Surrogate-model predictions for possibly hypothetical materials (not calculations)

We ran ML-HSE06 + spin-orbit coupling on Zn0.625Mg0.375Se0.75Te0.25/In0.25Ga0.75As on In0.75Al0.25As(001) (remark: this method failed a lab check) and found that its electron barrier from the first layer into the second is -0.79 eV. We ran ML-HSE06 + spin-orbit coupling on the In₀.₈₁₂₅Al₀.₁₈₇₅As₀.₈₁₂₅P₀.₁₈₇₅/Al₀.₁₂₅Ga₀.₈₇₅As₀.₈₁₂₅P₀.₁₈₇₅ heterojunction on GaAs(001) (remark: this method failed a lab check) and found that its electron barrier from the first layer into the second is 0.42 eV. When Hg0.0625Cd0.9375S/GaP on GaSb(001) is calculated with ML-HSE06 + spin-orbit coupling (remark: this method failed a lab check), the electron barrier from the first layer into the second is 0.11 eV. We ran ML-HSE06 + spin-orbit coupling on the AlAsP (37.5% P)/AlGaAs (43.75% Al) heterojunction on GaAs(001) (remark: this method failed a lab check) and found that its electron barrier from the first layer into the second is 0.45 eV. We ran ML-HSE06 + spin-orbit coupling on the In₀.₅Ga₀.₅As₀.₉₃₇₅Sb₀.₀₆₂₅/InAlP (56.25% In) heterojunction on Zn₀.₇₅Cd₀.₂₅Se(001) (remark: this method failed a lab check) and found that its electron barrier from the first layer into the second is 0.65 eV. We ran ML-HSE06 + spin-orbit coupling on the InAlAs (62.5% In)/Al₀.₃₇₅Ga₀.₆₂₅As₀.₃₁₂₅Sb₀.₆₈₇₅ heterojunction on GaAs(001) (remark: this method failed a lab check) and found that its electron barrier from the first layer into the second is 0.33 eV. We ran ML-HSE06 + spin-orbit coupling on the GaAsSb (50% Sb)/In₀.₂₅Ga₀.₇₅As₀.₆₂₅Sb₀.₃₇₅ heterojunction on InP(110) (remark: this method failed a lab check) and found that its electron barrier from the first layer into the second is -0.18 eV. When the CdSSe (68.75% Se)/InAlAs (25% In) heterojunction on ZnSe₀.₇₅Te₀.₂₅(110) is calculated with ML-HSE06 + spin-orbit coupling (remark: this method failed a lab check), the electron barrier from the first layer into the second is 0.99 eV. We ran ML-HSE06 + spin-orbit coupling on In0.4375Al0.5625As0.8125P0.1875/In0.4375Ga0.5625As on InP(001) (remark: this method failed a lab check) and found that its electron barrier from the first layer into the second is -0.67 eV. When the AlGaAs (43.75% Al)/ZnSeTe (31.25% Te) heterojunction on InP(001) is calculated with ML-HSE06 + spin-orbit coupling (remark: this method failed a lab check), the electron barrier from the first layer into the second is 0.00 eV. We ran ML-HSE06 + spin-orbit coupling on In0.125Ga0.875As0.1875Sb0.8125/In0.5625Al0.4375As on GaSb(001) (remark: this method failed a lab check) and found that its electron barrier from the first layer into the second is -0.08 eV. We ran ML-HSE06 + spin-orbit coupling on the Zn₀.₈₁₂₅Mg₀.₁₈₇₅Se₀.₁₈₇₅Te₀.₈₁₂₅/AlGaSb (37.5% Al) heterojunction on AlAs₀.₅Sb₀.₅(110) (remark: this method failed a lab check) and found that its electron barrier from the first layer into the second is -0.26 eV.